However they are worded, all statements below give machine-learned estimates of the named method's results, not calculations or measurements. Some random noise has been added.

What does ML-estimated HSE06 give for the neutral binding energy (referenced to the two isolated neutral defects, positive if pairing is favoured) of the first-neighbour pair formed by substitutional Br on the Sb site and a single Sr atom replacing Ga in GaSb (F-43m)? 2.7 eV.
The ML-estimated r2SCAN result for the work of separation (relaxed, with the impurity staying on whichever surface gives the lower energy) of an overlayer of NiAl(110) on MoB(110) (α-MoB structure) with P impurities at 6.3e14 cm⁻² at the buried interface (remark: not checked against measurements) is 1.4 J/m².
The ML-estimated HSE06 result for the neutral-pair binding energy (positive when the pair is more stable than its separate neutral parts) of one H atom in an interstitial position directly beside Cl on the F sublattice in fluorite CaF2 is 0.10 eV.
Applied to C49-type TiSi2(010) covered first with an amount of H equivalent to 0.22 ML and then with Al(111) (remark: not checked against measurements), ML-estimated r2SCAN gives the film-substrate work of separation (including relaxation, with the impurity remaining on the surface where it is more stable) as 1.8 J/m2.
System: Ge (Fd-3m) containing the Cu interstitial and the In_Ge substitutional defect as nearest neighbours; functional: ML-estimated HSE06; association energy (energy released on pairing, with all species neutral): 1.4 eV.
Within ML-estimated HSE06, the neutral-pair binding energy (positive when the pair is more stable than its separate neutral parts) for monoclinic ZrO2 with one N atom in an interstitial position sitting right next to a single Ti interstitial comes to 4.6 eV.
The ML-estimated r2SCAN+rVV10 data give the work of separation (relaxed, with the impurity staying on whichever surface gives the lower energy) for Sb(0001) deposited over Cl impurities at 4.8e14 cm⁻² on NaCl(001) (rock salt structure) (remark: this method failed a lab check: a work of adhesion's change between two substrates) as 0.2 J/m2.
With ML-estimated r2SCAN, the energy of segregation (dopant at the optimal interface site minus dopant in the semiconductor) for a single N interstitial at the interface of Si(111) with an overlayer of Zr (remark: an idealized interface) is -3.4 eV.
System: one Y atom in place of a host Ga atom next to one Li atom in an interstitial position in wurtzite GaN; functional: ML-estimated HSE06; pair binding energy (energy of the isolated neutral defects minus that of the neutral pair): 0.69 eV.
With ML-estimated r2SCAN, the interfacial segregation energy for a single Cr interstitial at the interface that Ge(001) forms with LaRu2 (remark: an idealized interface) is -1.8 eV.
Here the pair binding energy for an extra Ag atom between lattice sites and the Mg-on-Zr substitution in adjacent positions in the monoclinic ZrO2 lattice (remark: all defects neutral) is given by ML-estimated HSE06 as 5.1 eV.
Note that the ML-estimated r2SCAN+rVV10 work of separation (relaxed separated slabs minus the joined interface, per unit area, with the impurity on its preferred side) for CoAl(110) bonded to rhombohedral MoB2-type MoB2(01-12) with 13.9 B atoms per square nanometre in between (remark: this method has passed no lab check, and failed one on pairs that react) is 4.2 J/m2.
We consider Ni(001)/rock salt-type TaN(001) with Cr at a coverage of 3/4 ML between film and substrate (remark: not checked against measurements), for which the ML-estimated r2SCAN relaxed separation work is 3.79 J/m2.
The interfacial work of separation for the Pt(111)/rutile-type GeO2(110) stack with S impurities at 7.0e14 cm⁻² between the layers (remark: not checked against measurements), according to ML-estimated r2SCAN, is 0.07 J/m².
The short answer is that the ML-estimated r2SCAN+rVV10 work of adhesion (energy per area to part the interface into relaxed surfaces, leaving the impurity where the energy is lower) for Nb(110) on Si-ended La2SiO5(010) (X1 oxyorthosilicate structure) with 0.44 ML of Cl between them (remark: this method failed a lab check: a work of adhesion's change between two substrates) is 0.51 J/m2.
